Estimates for ideal, clean interfaces

| formula | method | remark | result |
|---|---|---|---|
| hexagonal SrAgP(10-10) with an orthorhombic TaB(001) overlayer | ML-predicted r2SCAN+rVV10 | this method failed a lab check: work of separation | ideal work of separation (W_sep) 1.89 J/m2 |
| cubic Fe(110) with a tetragonal TiAl(110) overlayer | ML-predicted r2SCAN+rVV10 | - | ideal work of separation (W_sep) 4.29 J/m2 |
| rhombohedral B6O(01-12) with a cubic ThN(100) overlayer | ML-predicted r2SCAN+rVV10 | this method failed a lab check: work of separation | ideal work of separation (W_sep) 3.3 J/m2 |
| monoclinic HfSe3(001) with an orthorhombic YSi(010) overlayer | ML-predicted r2SCAN+rVV10 | this method failed a lab check: work of separation | ideal work of separation (W_sep) 1.98 J/m2 |
| orthorhombic AlTaO4(010) with a cubic MgS(100) overlayer | ML-predicted r2SCAN+rVV10 | - | ideal work of separation (W_sep) 0.6 J/m2 |
| hexagonal Zr(0001) with a hexagonal MoN(11-20) overlayer | ML-predicted r2SCAN+rVV10 | - | ideal work of separation (W_sep) 4.7 J/m2 |
| P63/mmc Ti(0001) on Fm-3m YN(100) | ML-predicted r2SCAN+rVV10 | this method failed a lab check: work of separation | ideal work of separation (W_sep) 2.6 J/m2 |
| cubic GaSb(111)A with a rhombohedral ZnGeO3(0001) overlayer | ML-predicted r2SCAN+rVV10 | - | ideal work of separation (W_sep) 0.83 J/m2 |
| Re(0001) on ZrN(110) (rock salt structure) | ML-predicted r2SCAN+rVV10 | this method has passed no lab check, and failed one on pairs that react | separation work 4.06 J/m2 |
| C2/m TaTe2(20-1) on Pm-3m YMg(100) | ML-predicted r2SCAN+rVV10 | - | ideal work of separation (W_sep) 1.84 J/m2 |
| cubic NaCl(110) with a hexagonal Nb3Se4(10-10) overlayer | ML-predicted r2SCAN+rVV10 | this method failed a lab check: work of separation | ideal work of separation (W_sep) 0.6 J/m2 |
| orthorhombic FeAs2(001) with a cubic Cu2O(111) overlayer | ML-predicted r2SCAN+rVV10 | - | ideal work of separation (W_sep) 1.8 J/m2 |
| cubic K2Te(110) with a tetragonal CdGeAs2(110) overlayer | ML-predicted r2SCAN+rVV10 | - | ideal work of separation (W_sep) 0.49 J/m2 |
| cubic CdTe(110) with a hexagonal Cd(0001) overlayer | ML-predicted r2SCAN+rVV10 | this method failed a lab check: work of separation | ideal work of separation (W_sep) 0.44 J/m2 |
| Pnma CoB(001) on I4/mmm Hf3Te2(001) | ML-predicted r2SCAN+rVV10 | - | ideal work of separation (W_sep) 0.98 J/m2 |
| cubic TbMg(110) with an orthorhombic Fe3Al2Si4(021) overlayer | ML-predicted r2SCAN+rVV10 | - | ideal work of separation (W_sep) 2.69 J/m2 |
| anti-CdI2-structured Ta2C(01−11) covered by Pt(001) | ML-predicted r2SCAN+rVV10 | this method has passed no lab check, and failed one on pairs that react | separation work 5.06 J/m2 |
| cubic Fe(110) with a tetragonal Ta5Ge3(110) overlayer | ML-predicted r2SCAN+rVV10 | - | ideal work of separation (W_sep) 4.28 J/m2 |
| tetragonal Ta2Si(211) with a cubic Rh2P(111) overlayer | ML-predicted r2SCAN+rVV10 | - | ideal work of separation (W_sep) 3.64 J/m2 |
| tetragonal Ni2B(110) with a tetragonal HfSiS(001) overlayer | ML-predicted r2SCAN+rVV10 | - | ideal work of separation (W_sep) 2.06 J/m2 |
| C2/m Ga2O3(100) on R-3m SrNiF6(11-20) | ML-predicted r2SCAN+rVV10 | - | ideal work of separation (W_sep) 0.41 J/m2 |
| P-3m1 NiTe2(0001) on P4/mbm Ta3B2(100) | ML-predicted r2SCAN+rVV10 | - | ideal work of separation (W_sep) 2.23 J/m2 |
| Im-3m Cr(110) on P-3m1 Ta2C(01-11) | ML-predicted r2SCAN+rVV10 | - | ideal work of separation (W_sep) 4.02 J/m2 |
| Pm-3m HoRh(111) on Im-3m Na(110) | ML-predicted r2SCAN+rVV10 | - | ideal work of separation (W_sep) 1.27 J/m2 |
| cubic Co2FeGa(100) with an orthorhombic PtGe(001) overlayer | ML-predicted r2SCAN+rVV10 | - | ideal work of separation (W_sep) 3.01 J/m2 |
| rhombohedral Ca2AsI(0001) with an orthorhombic Ga(111) overlayer | ML-predicted r2SCAN+rVV10 | this method failed a lab check: work of separation | ideal work of separation (W_sep) 0.29 J/m2 |
| trigonal SrZn2P2(0001) with a cubic Nb3Ge(111) overlayer | ML-predicted r2SCAN+rVV10 | this method failed a lab check: work of separation | ideal work of separation (W_sep) 2.84 J/m2 |
| Al(111) on Mo2N(101) (anti-anatase structure) | ML-predicted r2SCAN+rVV10 | this method has passed no lab check, and failed one on pairs that react | separation work 3.12 J/m2 |
| cubic Li2S(111) with a cubic Ag(100) overlayer | ML-predicted r2SCAN+rVV10 | this method failed a lab check: work of separation | ideal work of separation (W_sep) 0.55 J/m2 |
| tetragonal ZrO2(001) with a monoclinic ScNbO4(110) overlayer | ML-predicted r2SCAN+rVV10 | - | ideal work of separation (W_sep) 1.82 J/m2 |
| tetragonal CaGeN2(110) with a tetragonal NbGa3(101) overlayer | ML-predicted r2SCAN+rVV10 | this method failed a lab check: work of separation | ideal work of separation (W_sep) 1.97 J/m2 |
| orthorhombic Ca3VN3(100) with a hexagonal Zr2InN(10-10) overlayer | ML-predicted r2SCAN+rVV10 | this method failed a lab check: work of separation | ideal work of separation (W_sep) 0.85 J/m2 |